{"compound": "orthorhombic Al16ScN17", "space_group": "Cmc21", "method": "ML-r2SCAN meta-GGA", "high-frequency dielectric constant ε_∞": 4.4}
{"compound": "ZnIn2Se4(100)/CaF2(110), lattice match 2", "method": "ML-r2SCAN+rVV10 with HSE06 band edges", "valence band step from CaF2 to ZnIn2Se4 [eV]": 2.1}
{"compound": "rhombohedral U3SrRb4O12", "space_group": "R-3", "method": "ML-r2SCAN meta-GGA", "bulk modulus B_0 [GPa]": 69}
{"compound": "AgScSi2O6", "space_group": "R3", "method": "ML-r2SCAN meta-GGA", "effective mass of holes [mₑ]": 7}
{"compound": "triclinic Ca2Li4Si3TeSe8S", "space_group": "P-1", "system": "Si-on-Se antisite defect, in the growth that favours it most", "method": "ML-r2SCAN+rVV10 with HSE06 band edges", "remark": "further charges may be stable", "defect formation energy E^f for a mid-gap Fermi level [eV]": 3.0}
{"compound": "tetragonal Li4RbSe3 (001) surface", "space_group": "P4/mmm", "method": "ML-r2SCAN meta-GGA", "surface energy [J m⁻²]": 0.2}
{"compound": "melt-quenched amorphous arsenic-selenium-sulfur (41 at.% As, 16 at.% Se and 43 at.% S)", "method": "ML-HSE06 hybrid DFT", "remark": "a learned potential made the glass", "estimated bandgap without tail states [eV]": 2.5}
{"compound": "tetragonal Mn4PbO7", "space_group": "I4/m", "method": "ML-HSE06 hybrid DFT", "estimated energy gap [eV]": 1.5}